Values estimated by a neural network for known or invented materials (not first-principles results):

[an ML model of a learned potential] amorphous lanthanum silicon titanium oxide (La0.63Si0.32Ti0.05O1.685): dens. = 5.1 g/cm³
[an ML model of a learned potential] amorphous S-Al-As (17 at.% Al and 7 at.% As, balance S): dens. = 2.2 g/cm³
[an ML model of a learned potential] amorphous Ag34Si34Ti32 oxide: dens. = 3.7 g/cm³
[an ML model of a learned potential] amorphous Si77Mn18Sr5 oxide: dens. = 2.5 g/cm³
[an ML model of a learned potential] amorphous Ge-Se-Sb-Si (33 at.% Se, 16 at.% Sb and 10 at.% Si, balance Ge): dens. = 4.7 g/cm³
[an ML model of a learned potential] amorphous S64Al36 oxynitride with 26% N: dens. = 3.0 g/cm³
[an ML model of a learned potential] amorphous Te-Se-Si (32 at.% Se and 25 at.% Si, balance Te): dens. = 4.0 g/cm³
[an ML model of a learned potential] amorphous SiAlLaON (18.5 at.% Si, 13.1 at.% Al, 7 at.% La, 49.7 at.% O and 11.7 at.% N): dens. = 3.5 g/cm³
[an ML model of a learned potential] amorphous Ge14Sb10Se76: dens. = 4.3 g/cm³
[an ML model of a learned potential] amorphous Te-Ge-Si (32 at.% Ge and 13 at.% Si, balance Te): dens. = 4.9 g/cm³
[an ML model of a learned potential] amorphous As57Ta28La15 oxide: dens. = 5.1 g/cm³
[an ML model of a learned potential] amorphous SiAlLaON (28.6 at.% Si, 3.5 at.% Al, 2.8 at.% La, 61.8 at.% O and 3.3 at.% N): dens. = 2.6 g/cm³
[an ML model of a learned potential] amorphous Se-Ga-Si (29 at.% Ga and 15 at.% Si, balance Se): dens. = 4.1 g/cm³
[an ML model of a learned potential] amorphous tantalum aluminum gallium yttrium oxide (Ta0.32Al0.29Ga0.21Y0.18O1.82): dens. = 5.5 g/cm³
[an ML model of a learned potential] amorphous SiTaAlON (16.9 at.% Si, 14.5 at.% Ta, 3.1 at.% Al, 47.2 at.% O and 18.3 at.% N): dens. = 4.8 g/cm³
[an ML model of a learned potential] amorphous SiAlON (24.6 at.% Si, 11.6 at.% Al, 58 at.% O and 5.7 at.% N): dens. = 2.4 g/cm³
[an ML model of a learned potential] amorphous As37Sb16Se47: dens. = 4.6 g/cm³
[an ML model of a learned potential] amorphous lanthanum aluminum silicon oxide (La0.45Al0.28Si0.27O1.635): dens. = 4.5 g/cm³
[an ML model of a learned potential] amorphous Se-Ge-Si (33 at.% Ge and 10 at.% Si, balance Se): dens. = 4.2 g/cm³
[an ML model of a learned potential] amorphous Ge8Si18Te64Se10: dens. = 4.6 g/cm³
[an ML model of a learned potential] amorphous Ge oxynitride with 37% N: dens. = 3.9 g/cm³
[an ML model of a learned potential] amorphous Ge-Se-Sb-As (29 at.% Se, 25 at.% Sb and 9 at.% As, balance Ge): dens. = 5.1 g/cm³
[an ML model of a learned potential] amorphous SiTaMgON (16.5 at.% Si, 13.9 at.% Ta, 7.1 at.% Mg, 37.5 at.% O and 25 at.% N): dens. = 5.1 g/cm³
[an ML model of a learned potential] amorphous Sb64Ta16Al16Ti4 oxynitride with 30% N: dens. = 5.4 g/cm³